Rough figures, taken from calculations and perturbed at random

formula & space group & case & theory & remark & transition level ε(+2/+1) measured from the VBM [eV] \\
\hline
orthorhombic hafnium oxide (HfO2) & Pca21 & strontium–titanium defect pair (Sr(Hf)–Ti(Hf)) & approximate HSE & the host may rearrange around Sr_Hf–Ti_Hf(+2); the host may rearrange around Sr_Hf–Ti_Hf(+1) & 0.55 \\